At the ML-r²SCAN+rVV10 with HSE06 band edges level, orthorhombic FeB(001) on rhombohedral InF3(10-14), lattice match 2 (remark: this method failed a lab check) shows an n-type barrier height of 1.3 eV. According to ML-r²SCAN+rVV10 with HSE06 band edges, a Cu_Pa center in RbCu2PaS4 in Cmcm (under the most favorable growth conditions for the defect) (remark: further charges may be stable) has a defect formation enthalpy with the Fermi energy at midgap of 1.3 eV. At the ML-r²SCAN0 level, ordered K1.5Na1.5V2InO8 in Pnnm shows a formation energy from the elements of -2.4 eV atom⁻¹. At the ML-r²SCAN with HSE06's shift level, amorphous Hf41Al26W26Ge7 oxide (remark: a learned potential made the glass; this method failed a lab check) shows a predicted E_Tauc of 4.3 eV. According to ML-r2SCAN, the (0001) surface of Pr2O2S in P-3m1 (from the bulk band edges) (remark: 4f levels left out) has an IP of 5.4 eV. At the ML-r2SCAN level, a (101)-oriented FePd2 surface in I4/mmm shows a surface energy σ of 1.8 J/m². According to ML-r2SCAN, Sr4CaZn3Sn6 in P2/m has a shear modulus of 28 GPa. At the ML-r²SCAN+rVV10 with HSE06 band edges level, monoclinic TaAs2(100) on cubic SiGe(110), lattice match 2 (remark: this method failed a lab check) shows an n-type barrier height of 0.7 eV.